Surrogate-model predictions

With ML-r2SCAN+rVV10, we obtain for Sc(0001) on Ti2N(111) (anti-rutile structure) (remark: this method has passed no lab check, and failed one on pairs that react) a work of separation of 3 J m⁻².